ML estimates:

ML-r²SCAN with HSE06 band edges run on ScCu2Ga/GaAs(110) interface (remark: this method failed a lab check) finished: φBn = 0.37 eV
ML-r²SCAN with HSE06 band edges run on AuCu3 on AlP(001) (remark: this method failed a lab check) finished: φBn = 0.81 eV
ML-r²SCAN with HSE06 band edges run on Mg2Cu on AlN(000-1) (remark: this method failed a lab check) finished: φBn = 2.01 eV
ML-r²SCAN with HSE06 band edges run on Nb3In/ZnO(000-1) interface (remark: this method failed a lab check) finished: φBn = 0.16 eV
ML-r²SCAN with HSE06 band edges run on ScAg4 on GaN(10-10) (remark: this method failed a lab check) finished: φBn = 0.62 eV
ML-r²SCAN with HSE06 band edges run on TiIr/InAs(001) interface (remark: this method failed a lab check) finished: φBn = -0.45 eV
ML-r²SCAN with HSE06 band edges run on AuCu3/Ge(110) interface (remark: this method failed a lab check) finished: φBn = 0.59 eV
ML-r²SCAN with HSE06 band edges run on ScCo/GaN(0001) interface (remark: this method failed a lab check) finished: φBn = 0.69 eV
ML-r²SCAN with HSE06 band edges run on MgB2/Si(110) interface, with segregated Pd (remark: this method failed a lab check) finished: φBn = 0.59 eV
ML-r²SCAN with HSE06 band edges run on Ta3Sn/BeTe(001) interface (remark: this method failed a lab check) finished: φBn = 1.93 eV
ML-r²SCAN with HSE06 band edges run on ZrGe on diamond(111) (remark: this method failed a lab check) finished: φBn = 3.97 eV
ML-r²SCAN with HSE06 band edges run on YNi3 on Si(110) (remark: this method failed a lab check) finished: φBn = 0.42 eV
ML-r²SCAN with HSE06 band edges run on Ca5Au2/SiGe(001) interface (remark: this method failed a lab check) finished: φBn = 0.35 eV
ML-r²SCAN with HSE06 band edges run on RhTe/AlGaN2(000-1) interface (remark: this method failed a lab check) finished: φBn = 2.76 eV
ML-r²SCAN with HSE06 band edges run on MgIr2 on InGaAs2(001) (remark: this method failed a lab check) finished: φBn = -0.13 eV
ML-r²SCAN with HSE06 band edges run on TiZn2/4H-SiC(0001) interface (remark: this method failed a lab check) finished: φBn = 0.98 eV